compound	method	remark	valence band step from the second layer to the first layer [eV]
β-Al0.5Ga1.5O3/β-Al0.75In0.25GaO3 heterostructure (substrate: β-AlGaO3(010))	an ML model of a dielectric-dependent hybrid + spin-orbit coupling	this method failed a lab check	0.02
PbTiO3/CaHf0.5Ti0.5O3 heterostructure (substrate: KNbO3(001))	an ML model of a dielectric-dependent hybrid + spin-orbit coupling	this method failed a lab check	1.36
β-AlIn0.5Ga0.5O3/β-Al1.25In0.25Ga0.5O3 heterostructure (substrate: β-AlGaO3(001))	an ML model of a dielectric-dependent hybrid + spin-orbit coupling	this method failed a lab check	0.32
LaInO3/CaSnO3 heterostructure (substrate: KTa0.75Nb0.25O3(001))	an ML model of a dielectric-dependent hybrid + spin-orbit coupling	this method failed a lab check	1.00
β-In0.5Ga1.5O3/β-Al0.5In0.5GaO3 heterostructure (substrate: β-AlGaO3(−201))	an ML model of a dielectric-dependent hybrid + spin-orbit coupling	this method failed a lab check	-0.09
SrSnO3/PbHf0.25Ge0.75O3 heterostructure (substrate: PbSn0.5Ti0.5O3(001))	an ML model of a dielectric-dependent hybrid + spin-orbit coupling	this method failed a lab check	-1.45
YGa0.25Lu0.75O3/Ba0.5Ca0.5HfO3 heterostructure (substrate: Ba0.5Sr0.5TiO3(001))	an ML model of a dielectric-dependent hybrid + spin-orbit coupling	this method failed a lab check	0.88
NaSbO3/K0.5Ag0.5NbO3 heterostructure (substrate: SrZrO3(001))	an ML model of a dielectric-dependent hybrid + spin-orbit coupling	this method failed a lab check	-0.67